{"compound": "film of Ir3Fe on Al2O3", "method": "ML-r2SCAN", "remark": "a learned potential made the glass", "work of adhesion Wad for rigid separation [J/m²]": 1.55}
{"compound": "Hf6MoNi", "space_group": "I4/mmm", "method": "ML-r2SCAN", "estimated energy gap [eV]": 0.00}
{"compound": "Ga4GeSe3", "space_group": "I4/mmm", "method": "ML-r2SCAN+rVV10", "shear modulus [GPa]": 39.1}
{"compound": "TaN(110)/1L antimonene junction", "method": "ML-r2SCAN+rVV10 with HSE06 band edges", "remark": "this method failed a lab check", "n-type Schottky barrier [eV]": 0.89}
{"compound": "a-Ge0.24Sb0.76", "method": "ML-r2SCAN+D3", "remark": "a learned potential made the glass", "formation energy E_f [eV/atom]": 0.00}
{"compound": "film of NbCrN on H-terminated diamond(111)", "method": "ML-r2SCAN with HSE06 band edges", "remark": "this method failed a lab check", "n-type Schottky barrier [eV]": 4.40}
{"compound": "tetragonal HgCdTe2(100) [zincblende (110)] grown on rhombohedral CuRhO2(10-14), lattice match 2", "method": "ML-r2SCAN+rVV10 with HSE06 band edges", "valence-band offset (film minus the substrate) [eV]": 0.46}
{"compound": "Ag", "space_group": "Fm-3m", "system": "dilute P solute", "method": "ML-r2SCAN", "impurity solution energy relative to its pure element [eV]": 0.77}
{"compound": "La2SiCl", "space_group": "R-3m", "method": "ML-r2SCAN", "bulk modulus B [GPa]": 51.8}
{"compound": "(010)-oriented ScTiFe6Ge4 surface", "space_group": "Cmcm", "method": "ML-r2SCAN", "r²SCAN adsorption energy of O [eV]": -1.10}
{"compound": "(111)-oriented Re3Ir11Al16 surface", "space_group": "Cmmm", "method": "ML-RPBE", "adsorption energy of atomic chlorine at the GGA-RPBE level [eV]": -1.25}
{"compound": "Ba4Zr3S10", "space_group": "P21/c", "system": "interstitial Pd, in the growth that favours it most", "method": "ML-r2SCAN+rVV10 with HSE06 band edges", "remark": "further charges may be stable", "formation energy with the Fermi level at midgap [eV]": 0.64}
{"compound": "ZnTe/Mg0.3125Zn0.6875Te, strained to GaSb (110)", "method": "ML-HSE06 + SOC", "remark": "this method failed a lab check", "conduction-band offset (second layer minus the first layer) [eV]": 0.09}
{"compound": "Ta6Mn7", "space_group": "R-3m", "system": "neutral Mn vacancy, Mn-rich", "method": "ML-r2SCAN", "E_f [eV]": 2.50}
{"compound": "BaCrSi4O10", "space_group": "P4/ncc", "method": "ML-HSE06", "high-frequency dielectric constant": 2.56}
{"compound": "MgSO4·3H2O", "space_group": "P213", "method": "ML-r2SCAN", "shear modulus [GPa]": 20.9}
{"compound": "In0.6875Ga0.3125As/In0.9375Ga0.0625As0.3125P0.6875 on GaAs0.5625P0.4375(001)", "method": "ML-HSE06 + SOC", "remark": "this method failed a lab check", "conduction-band offset (second layer minus the first layer) [eV]": 0.20}
{"compound": "a-Al0.46Si0.41Y0.13O1.705", "method": "ML-r2SCAN with HSE06's shift", "remark": "a learned potential made the glass; this method failed a lab check", "estimated optical gap E_opt from Tauc extrapolation [eV]": 6.37}
{"compound": "C10H7Cl2PaO", "space_group": "P-1", "method": "ML-r2SCAN+rVV10", "estimated energy gap [eV]": 2.17}
{"compound": "MnSe2", "space_group": "Pa-3", "method": "ML-r2SCAN+rVV10", "remark": "without LO-TO splitting", "highest Γ-point phonon frequency [cm⁻¹]": 261}
{"compound": "Sn11PbSe24", "space_group": "P-3m1", "method": "ML-r2SCAN", "bulk modulus B [GPa]": 25.9}
{"compound": "La4Ga3Co3Bi2O18", "space_group": "Cm", "method": "ML-r2SCAN+U", "conduction-band effective mass [m_0]": 3.1}
{"compound": "Mg3Cr4Fe2Pd6", "space_group": "P-6m2", "method": "ML-r2SCAN", "plasma frequency ωp [eV]": 2.65}
{"compound": "bilayer NiPS3", "method": "ML-r2SCAN+rVV10", "remark": "this method failed a lab check", "work of separation W_sep [J/m²]": 0.276}